| Crystal | Symmetry | Theory | Site magnetic moment (max.) [μ_B] |
|---|---|---|---|
| tantalum tungsten rhenium nitride (Ta2WRe5N12) | P321, No. 150 | ML-PBEsol | 0.19 |